Surrogate-model predictions

{"formula": "tetragonal NbP (101)/trigonal SnSe₂ (0001)", "xc": "estimated r2SCAN+rVV10", "remark": "this method failed a lab check: work of separation", "work of separation [J/m2]": 1.97}
{"formula": "orthorhombic YSi (001)/tetragonal BaMoO₄ (101)", "xc": "estimated r2SCAN+rVV10", "remark": "this method failed a lab check: work of separation", "work of separation [J/m2]": 1.12}
{"formula": "Ia-3 Mg3P2(110) on F-43m BeS(110)", "xc": "estimated r2SCAN+rVV10", "work of separation [J/m2]": 0.61}
{"formula": "Fm-3m Ir(111) on Pm-3m YPd3(111)", "xc": "estimated r2SCAN+rVV10", "work of separation [J/m2]": 3.86}
{"formula": "I41md TaP(103) on Fm-3m HoS(100)", "xc": "estimated r2SCAN+rVV10", "work of separation [J/m2]": 1.5}
{"formula": "Fm-3m ThP(100) on P4mm BaTiO3(110)", "xc": "estimated r2SCAN+rVV10", "remark": "this method failed a lab check: work of separation", "work of separation [J/m2]": 1.78}
{"formula": "orthorhombic Ti₃B₄ (001)/rutile IrO₂ (100)", "xc": "estimated r2SCAN+rVV10", "work of separation [J/m2]": 5.5}
{"formula": "cubic LaN (100)/cubic CaO (100)", "xc": "estimated r2SCAN+rVV10", "work of separation [J/m2]": 0.58}
{"formula": "P6/mmm SrAg5(0001) on Pm-3m ScAl3(100)", "xc": "estimated r2SCAN+rVV10", "work of separation [J/m2]": 2.25}
{"formula": "hexagonal FeSn (202̄1)/orthorhombic TiGe₂ (111)", "xc": "estimated r2SCAN+rVV10", "work of separation [J/m2]": 2.24}
{"formula": "Ru (0001) bonded to Al-terminated 211 MAX-structured Ta₂AlC (0001)", "xc": "estimated r2SCAN+rVV10", "remark": "this method has passed no lab check, and failed one on pairs that react", "work of separation [J/m2]": 4.69}
{"formula": "P63/mmc MoS2(0001) on Cmcm BaPdS2(110)", "xc": "estimated r2SCAN+rVV10", "work of separation [J/m2]": 0.4}
{"formula": "rhombohedral PtTe (0001)/orthorhombic Ag₂BaSnS₄ (010)", "xc": "estimated r2SCAN+rVV10", "remark": "this method failed a lab check: work of separation", "work of separation [J/m2]": 0.36}
{"formula": "monoclinic Ni₃Sn₄ (100)/rhombohedral NaYS₂ (101̄4)", "xc": "estimated r2SCAN+rVV10", "remark": "this method failed a lab check: work of separation", "work of separation [J/m2]": 1.39}
{"formula": "fcc Ag (110)/orthorhombic K₂S₃ (100)", "xc": "estimated r2SCAN+rVV10", "remark": "this method failed a lab check: work of separation", "work of separation [J/m2]": 0.69}
{"formula": "P63/mmc Nb2AlC(0001) on F-43m BeSe(100)", "xc": "estimated r2SCAN+rVV10", "remark": "this method failed a lab check: work of separation", "work of separation [J/m2]": 2.26}
{"formula": "Pm-3m HoRh(110) on I-4 Ti3Ge(110)", "xc": "estimated r2SCAN+rVV10", "work of separation [J/m2]": 2.97}
{"formula": "Im-3m V(110) on Pnma CaSnO3(010)", "xc": "estimated r2SCAN+rVV10", "remark": "this method failed a lab check: work of separation", "work of separation [J/m2]": 4.92}
{"formula": "stannite Cu₂CdSnTe₄ (101)/tetragonal SnO₂ (110)", "xc": "estimated r2SCAN+rVV10", "work of separation [J/m2]": 1.12}
{"formula": "Pm-3m TaIr3(100) on Pm-3m PrHg(111)", "xc": "estimated r2SCAN+rVV10", "work of separation [J/m2]": 3.76}
{"formula": "monoclinic Nb₆C₅ (111̄)/hexagonal MgB₂ (0001)", "xc": "estimated r2SCAN+rVV10", "work of separation [J/m2]": 4.35}
{"formula": "Pm-3m SrHg(100) on P213 FeSi(100)", "xc": "estimated r2SCAN+rVV10", "remark": "this method failed a lab check: work of separation", "work of separation [J/m2]": 2.14}
{"formula": "cubic LuPd (110)/monoclinic BaBiO₃ (101̄)", "xc": "estimated r2SCAN+rVV10", "remark": "this method failed a lab check: work of separation", "work of separation [J/m2]": 3.69}
{"formula": "I-42d MgGeP2(001) on R-3 Ba2BiSbO6(11-20)", "xc": "estimated r2SCAN+rVV10", "work of separation [J/m2]": 1.12}